Surrogate-model predictions for possibly hypothetical materials.

an ML model of a dielectric-dependent hybrid + spin-orbit coupling gives NaNb$_{0.75}$Sb$_{0.25}$O$_3$/NaNbO$_3$, strained to SrSn$_{0.5}$Ti$_{0.5}$O$_3$ (001) (remark: this method failed a lab check) a barrier height for holes going from NaNb$_{0.75}$Sb$_{0.25}$O$_3$ to NaNbO$_3$ of -0.19 eV.

an ML model of a dielectric-dependent hybrid + spin-orbit coupling gives Ba$_{0.5}$Pb$_{0.5}$HfO$_3$/SrSnO$_3$, strained to PbSnO$_3$ (001) (remark: this method failed a lab check) a barrier height for holes going from Ba$_{0.5}$Pb$_{0.5}$HfO$_3$ to SrSnO$_3$ of 1.06 eV.

an ML model of a dielectric-dependent hybrid + spin-orbit coupling gives β-Al$_{0.5}$In$_{0.5}$GaO$_3$/β-(Al$_{0.75}$Ga$_{0.25}$)$_2$O$_3$, strained to β-Al$_{0.25}$Ga$_{1.75}$O$_3$ (−201) (remark: this method failed a lab check) a barrier height for holes going from β-Al$_{0.5}$In$_{0.5}$GaO$_3$ to β-Al$_{1.5}$Ga$_{0.5}$O$_3$ of 0.80 eV.

an ML model of a dielectric-dependent hybrid + spin-orbit coupling predicts that Ca$_{0.5}$Pb$_{0.5}$TiO$_3$/Ba$_{0.5}$Pb$_{0.5}$Sn$_{0.25}$Ti$_{0.75}$O$_3$, strained to PbZr$_{0.25}$Ti$_{0.75}$O$_3$ (001) (remark: this method failed a lab check) has a barrier height for holes going from Ca$_{0.5}$Pb$_{0.5}$TiO$_3$ to Ba$_{0.5}$Pb$_{0.5}$Sn$_{0.25}$Ti$_{0.75}$O$_3$ of 0.57 eV.

an ML model of a dielectric-dependent hybrid + spin-orbit coupling predicts that PbTiO$_3$/LaAl$_{0.5}$Sc$_{0.5}$O$_3$, strained to KNbO$_3$ (001) (remark: this method failed a lab check) has a barrier height for holes going from PbTiO$_3$ to LaAl$_{0.5}$Sc$_{0.5}$O$_3$ of 1.13 eV.

an ML model of a dielectric-dependent hybrid + spin-orbit coupling predicts that KNbO$_3$/CaHf$_{0.75}$Ti$_{0.25}$O$_3$, strained to KTaO$_3$ (001) (remark: this method failed a lab check) has a barrier height for holes going from KNbO$_3$ to CaHf$_{0.75}$Ti$_{0.25}$O$_3$ of 0.32 eV.

an ML model of a dielectric-dependent hybrid + spin-orbit coupling predicts that Ba$_{0.5}$Ca$_{0.5}$Hf$_{0.25}$Sn$_{0.75}$O$_3$/KTaO$_3$, strained to GdScO$_3$ (001) (remark: this method failed a lab check) has a barrier height for holes going from Ba$_{0.5}$Ca$_{0.5}$Hf$_{0.25}$Sn$_{0.75}$O$_3$ to KTaO$_3$ of -0.38 eV.

an ML model of a dielectric-dependent hybrid + spin-orbit coupling predicts that β-(Al$_{0.375}$Ga$_{0.625}$)$_2$O$_3$/β-(In$_{0.125}$Ga$_{0.875}$)$_2$O$_3$, strained to β-AlIn$_{0.25}$Ga$_{0.75}$O$_3$ (−201) (remark: this method failed a lab check) has a barrier height for holes going from β-Al$_{0.75}$Ga$_{1.25}$O$_3$ to β-In$_{0.25}$Ga$_{1.75}$O$_3$ of -0.27 eV.